Surrogate-model predictions

Q: What does ML-HSE06 give for the F<sub>O</sub>-Mn<sub>i</sub> associate in hafnium oxide (space group Pca2<sub>1</sub>, no. 29) (remark: shallow levels aren't counted)?
A: The transition level above valence band (+5/+4) is 1.34 eV.

Q: What does estimated HSE06 give for As on C's site next to interstitial Co in C (space group Fd-3m) (remark: shallow levels aren't counted)?
A: The transition level above valence band (+1/0) is 2.9 eV.

Q: What does surrogate HSE06 give for the S<sub>Se</sub>-Be<sub>i</sub> associate in zinc selenide (remark: shallow levels aren't counted)?
A: The transition level above valence band (+2/0) is 1.98 eV.

Q: What does surrogate HSE06 give for the Re<sub>B</sub>-H<sub>i</sub> associate in hexagonal boron nitride (remark: shallow levels aren't counted)?
A: The transition level above valence band (0/-1) is 4.58 eV.